Approximate values from a learned model for real and hypothetical materials:

Nb-Os compound NbOs2 (space group P6_3/mmc, No. 194) by ML-r2SCAN -> reflectance R(λ_dip) 58 %
strontium samarium copper sulfide (SrSmCuS3) (space group Pnma, No. 62) by ML-r2SCAN -> c-axis hole mass m_h,c 2.7 m_0
MgNb2Se4 (space group C2/m) by ML-r2SCAN -> SOC-corrected cohesive energy 4.6 eV atom⁻¹
CuZnAuSnS4 (space group I-4, No. 82) by ML-r2SCAN -> maximum longitudinal piezoelectric coefficient e_33* 0.3 C m⁻²
C17H16ClAsO2 (space group P-1, No. 2) by ML-r²SCAN+SOC -> spin-orbit-induced spin splitting in the valence band 0.0 meV
NiSb2Se3O9 (space group P212121) by ML-HSE06 -> predicted smallest direct gap 4.3 eV
KAc(SeO3)Cl2 (space group P2_1/c, No. 14) by ML-r2SCAN -> mass per unit volume 4.2 g cm⁻³
CaCdCr2O8 (space group R-3) by ML-r²SCAN+SOC -> r²SCAN bandgap including SOC 2.8 eV